Task: estimate the ML-DFT (r2SCAN) result for crystalline Mo3Al on amorphous Al2O3 (remark: a learned potential made the glass; this method failed a lab check).
Answer: EWF 4.16 eV

Q: What does ML-DFT (r2SCAN) give for TaZr on amorphous SiO2 (remark: a learned potential made the glass; this method failed a lab check)?
A: The EWF is 3.72 eV.

Task: estimate the ML-DFT (r2SCAN) result for Au3Cu on amorphous HfO2 (remark: a learned potential made the glass; this method failed a lab check).
Answer: EWF 4.61 eV

Task: estimate the ML-DFT (r2SCAN) result for amorphous ZrO$_{2}$ with a ReSi$_{3}$ overlayer (remark: a learned potential made the glass; this method failed a lab check).
Answer: EWF 3.90 eV

Task: estimate the ML-DFT (r2SCAN) result for AlCu on amorphous Al2O3 (remark: a learned potential made the glass; this method failed a lab check).
Answer: EWF 3.86 eV

Q: What does ML-DFT (r2SCAN) give for amorphous ZrO$_{2}$ with a Mg$_{3}$Mo overlayer, with 2 O/nm² at the interface (remark: a learned potential made the glass; this method failed a lab check)?
A: The EWF is 3.54 eV.

Task: estimate the ML-DFT (r2SCAN) result for amorphous HfO$_{2}$ with a Sr$_{3}$Hf overlayer, with 7 O/nm² at the interface (remark: a learned potential made the glass; this method failed a lab check).
Answer: EWF 3.29 eV

Task: estimate the ML-DFT (r2SCAN) result for amorphous HfO$_{2}$ with a Pt$_{3}$Pb overlayer (remark: a learned potential made the glass; this method failed a lab check).
Answer: EWF 4.66 eV

Q: What does ML-DFT (r2SCAN) give for amorphous ZrO$_{2}$ with a crystalline Al overlayer, with 4.5 O/nm² at the interface (remark: a learned potential made the glass; this method failed a lab check)?
A: The EWF is 3.53 eV.

Q: What does ML-DFT (r2SCAN) give for amorphous ZrO$_{2}$ with a Zn$_{3}$Zr overlayer (remark: a learned potential made the glass; this method failed a lab check)?
A: The EWF is 3.81 eV.

Task: estimate the ML-DFT (r2SCAN) result for amorphous ZrO$_{2}$ with a Hf$_{3}$Mn overlayer (remark: a learned potential made the glass; this method failed a lab check).
Answer: EWF 3.70 eV

Task: estimate the ML-DFT (r2SCAN) result for PdSi3 on amorphous ZrO2 (remark: a learned potential made the glass; this method failed a lab check).
Answer: EWF 3.86 eV